amorphous Al51Hf49 oxynitride with 70% N
functional: ML-r²SCAN+rVV10
remark: a learned potential made the glass
formation energy: -2.08 eV/atom